Rough figures, taken from calculations and perturbed at random

When the S-on-Si substitution next to the Zn-on-Si substitution in c-Si is calculated with approximate HSE06, the stabilization energy of the pair in S_Si(+2) + Zn_Si(-1) → S_Si–Zn_Si(+1) is 2.49 eV. When mobile interstitial Zn in the +2 charge state in diamond is calculated with approximate r2SCAN, the energy barrier for diffusion (excluding formation) (in all three dimensions) is 1.04 eV. When Sn replacing a Hf atom next to W substituting for Hf in monoclinic HfO2 is calculated with approximate HSE06, the binding energy of the pair in charge state 0 is 0.43 eV. We ran approximate HSE06 on the La_Hf-Ta_Hf complex in HfZrO4 (space group Pc) (an ordered alloy) and found that its binding energy (positive if they attract) (between neutral defects) is 4.14 eV.